Machine-learning estimates, not calculations

{"compound": "rhombohedral Ni3C(11-23) on a tetragonal Fe2B(001) substrate", "method": "surrogate r²SCAN+rVV10", "interface separation energy [J/m^2]": 4.55}
{"compound": "cubic HoTe(100) on a η′-Cu6Sn5(110) substrate", "method": "surrogate r²SCAN+rVV10", "interface separation energy [J/m^2]": 1.34}
{"compound": "Im-3m Cs(100) on Pm-3m RuAl(100)", "method": "surrogate r²SCAN+rVV10", "interface separation energy [J/m^2]": 1.39}
{"compound": "Cmcm TaB(001) on Cmcm InPO4(001)", "method": "surrogate r²SCAN+rVV10", "remark": "this method failed a lab check: work of separation", "interface separation energy [J/m^2]": 2.83}
{"compound": "I4/mmm SrGa4(112) on Im-3m Na(100)", "method": "surrogate r²SCAN+rVV10", "interface separation energy [J/m^2]": 0.79}
{"compound": "Pm-3m FeCo(110) on Pm-3m Pd3Sn(111)", "method": "surrogate r²SCAN+rVV10", "interface separation energy [J/m^2]": 3.44}
{"compound": "Al3Sc(111)/N-terminated TaN(0001) (tungsten carbide type) interface", "method": "surrogate r²SCAN+rVV10", "remark": "this method has passed no lab check, and failed one on pairs that react", "work of interfacial separation per unit area [J/m^2]": 4.92}
{"compound": "trigonal ZrSe2(0001) on a monoclinic Sc2Si2O7(110) substrate", "method": "surrogate r²SCAN+rVV10", "interface separation energy [J/m^2]": 0.32}